Compound  Functional  Remark  n-type Schottky barrier height [eV]
cubic NiAl(110)/trigonal MgI₂(0001)  ML-r²SCAN+rVV10 with HSE06 band edges  this method failed a lab check  1.98
fcc Pd(100)/tetragonal Sr₃Ti₂O₇(001)  ML-r²SCAN+rVV10 with HSE06 band edges  this method failed a lab check  1.02
cubic ThN(111)/hexagonal Sc₂O₂S(0001)  ML-r²SCAN+rVV10 with HSE06 band edges  this method failed a lab check  0.50
orthorhombic BaPd(010)/cubic C(111), lattice match 3  ML-r²SCAN+rVV10 with HSE06 band edges  this method failed a lab check  3.90
TiSi₂(021) (Cmcm)/tetragonal HgCdTe₂(100) [zincblende (110)]  ML-r²SCAN+rVV10 with HSE06 band edges  this method failed a lab check  -0.41
L10 MnPt(101)/tetragonal BaHI(001)  ML-r²SCAN+rVV10 with HSE06 band edges  this method failed a lab check  1.57
Fm-3m ZrN(100) on Cmcm BaCu4S3(011), fit 2  ML-r²SCAN+rVV10 with HSE06 band edges  this method failed a lab check  0.08
Pnnm NiSb2(110) on P-4m2 AlInP2(112) [zincblende (110)]  ML-r²SCAN+rVV10 with HSE06 band edges  this method failed a lab check  1.14
hexagonal AuSn(0001)/trigonal SiO₂(10-10)  ML-r²SCAN+rVV10 with HSE06 band edges  this method failed a lab check  3.91
P6/mmm YGa2(10-11) on Pnma MoO3(100)  ML-r²SCAN+rVV10 with HSE06 band edges  this method failed a lab check  0.21
cubic ZrC(100)/orthorhombic PtO₂(100)  ML-r²SCAN+rVV10 with HSE06 band edges  this method failed a lab check  0.91
tetragonal TaAs(101)/hexagonal AgCoO₂(0001)  ML-r²SCAN+rVV10 with HSE06 band edges  this method failed a lab check  1.41
Fm-3m Au(111) on P42/mbc PdSe(100)  ML-r²SCAN+rVV10 with HSE06 band edges  this method failed a lab check  0.17
orthorhombic Ag₃Sn(100)/chalcopyrite MgGeAs₂(110)  ML-r²SCAN+rVV10 with HSE06 band edges  this method failed a lab check  0.76
tetragonal HfSiS(001)/trigonal MgCl₂(0001)  ML-r²SCAN+rVV10 with HSE06 band edges  this method failed a lab check  2.78
hexagonal Ru(10-10)/monoclinic HfS₃(001)  ML-r²SCAN+rVV10 with HSE06 band edges  this method failed a lab check  0.21
Fm-3m Ag(100) on Pmc21 ScAlN2(100) [wurtzite (11-20)]  ML-r²SCAN+rVV10 with HSE06 band edges  this method failed a lab check  2.44
Fm-3m Co2FeGa(110) on R-3m AgScO2(11-20), fit 4  ML-r²SCAN+rVV10 with HSE06 band edges  this method failed a lab check  1.40
tetragonal NbAs(001)/cubic SrTe(100)  ML-r²SCAN+rVV10 with HSE06 band edges  this method failed a lab check  0.27
P63/mmc Hf(10-10) on Pnma YF3(010)  ML-r²SCAN+rVV10 with HSE06 band edges  this method failed a lab check  2.79
tetragonal Mo₂B(001)/cubic Cu₃TaSe₄(110)  ML-r²SCAN+rVV10 with HSE06 band edges  this method failed a lab check  0.94
fcc Pb(111)/orthorhombic Ta₃I₇(001)  ML-r²SCAN+rVV10 with HSE06 band edges  this method failed a lab check  0.36
Im-3m Nb(110) on Pm-3m Rb3AuO(110)  ML-r²SCAN+rVV10 with HSE06 band edges  this method failed a lab check  0.59
cubic LaPd₃(100)/cubic CdTe(100)  ML-r²SCAN+rVV10 with HSE06 band edges  this method failed a lab check  0.55